Estimates, from a fitted model

Lab notebook, p. 12: Mg0.1Ba0.9Na2SnS4, ML-estimated band gap = 3.2 electron volts
The ML-estimated forbidden gap of Zn1.1Fe0.04Ga1.76Ge0.1O4 is 4.24 eV (room temperature).
IIRC the ML-estimated band-gap energy of Ba3Zr2(GeO4)3 is around 4.84 eV.
Meanwhile, the ML-estimated enthalpy of formation from the elements of MgBr2(H2O)6 is -1.2 eV atom⁻¹.
// Rh0.05Cr0.95Si: ML-estimated θ_D is 662 K
The material of interest, Na2Si (space group C2221), has an ML-estimated formation energy of -0.12 eV/atom.
In AgSbCl4, ML-estimated formation enthalpy is -0.69 eV/atom.
HoTlS2 — ML-estimated E_g: 2.15 electron-volts